Surrogate-model predictions

formula	theory	remark	result
Pt(111) (Fm-3m)/SnS2(0001) (P-3m1) junction	ML-r²SCAN+rVV10	this method failed a lab check: work of separation	work per unit area to separate the interface into two free surfaces 1.13 J/m2
CaGa4O7(20-1) (C2/c)/GeS(100) (Pnma) junction	ML-r²SCAN+rVV10	-	work per unit area to separate the interface into two free surfaces 1.1 J/m2
LaRh2(100) (Fd-3m)/BaSe3(001) (P-42_1m) junction	ML-r²SCAN+rVV10	this method failed a lab check: work of separation	work per unit area to separate the interface into two free surfaces 2.85 J/m2
Cu6Sn5(001) (C2/c)/CsBr(110) (Pm-3m) junction	ML-r²SCAN+rVV10	this method failed a lab check: work of separation	work per unit area to separate the interface into two free surfaces 0.5 J/m2
film of Y(0001) on tugarinovite-structured WO2(100)	ML-r²SCAN+rVV10	this method has passed no lab check, and failed one on pairs that react	reversible work per unit area to separate the interface into two free surfaces 2.82 J/m2
TiTe2(0001) (P-3m1)/Ca3Ti2O7(110) (Cmc2_1) junction	ML-r²SCAN+rVV10	this method failed a lab check: work of separation	work per unit area to separate the interface into two free surfaces 0.31 J/m2
Be(10-10) (P6_3/mmc)/HgCdO2(100) (C2/m) junction	ML-r²SCAN+rVV10	this method failed a lab check: work of separation	work per unit area to separate the interface into two free surfaces 2.79 J/m2
film of Rh(111) on B-terminated aluminium diboride-structured VB2(0001)	ML-r²SCAN+rVV10	this method has passed no lab check, and failed one on pairs that react	reversible work per unit area to separate the interface into two free surfaces 4.99 J/m2